These calculated values have been blurred a little, so none is exact.

Density functional theory with approximate r2SCAN+rVV10 with HSE06 band edges puts the ΔEv (HfSeS relative to WSTe) for a WSTe/HfSeS heterobilayer (remark: unreliable, as it has next to no gap; this method failed a lab check: barrier for holes) at -1.86 eV.
Evaluating the ΔEv (WSe2 relative to SrFI) for a SrFI/WSe2 heterobilayer (remark: this method failed a lab check: barrier for holes) with approximate r2SCAN+rVV10 with HSE06 band edges gives about 2.39 eV.
When BiOI on MoSi2N4 (remark: this method failed a lab check: barrier for holes) is treated with approximate r2SCAN+rVV10 with HSE06 band edges, the ΔEv (MoSi2N4 relative to BiOI) is about 0.74 eV.
In the approximate r2SCAN+rVV10 with HSE06 band edges description of a MoSeTe/BiI3 heterobilayer (remark: this method failed a lab check: barrier for holes), the ΔEv (BiI3 relative to MoSeTe) is -1.80 eV.
For a Sb2Te2Se/PtS2 heterobilayer (remark: this method failed a lab check: barrier for holes), we find the approximate r2SCAN+rVV10 with HSE06 band edges ΔEv (PtS2 relative to Sb2Te2Se) to be -1.6 eV.
